Estimates for ideal, clean interfaces

Fm-3m SrO(100) on Fd-3m C(110); ML-predicted r2SCAN+rVV10; work of separation: 0.6 J m-2
Si-terminated pentamolybdenum trisilicide (110) (W5Si3 type)/vanadium(110) interface; ML-predicted r2SCAN+rVV10 (remark: this method has passed no lab check, and failed one on pairs that react); work of separation: 4.9 J m-2
cubic AuZn(110) deposited on cubic barium fluoride (110); ML-predicted r2SCAN+rVV10 (remark: this method failed a lab check: work of separation); work of separation: 0.6 J m-2
orthorhombic V6Si5(011) deposited on orthorhombic dicobalt silicide (101); ML-predicted r2SCAN+rVV10; work of separation: 4.7 J m-2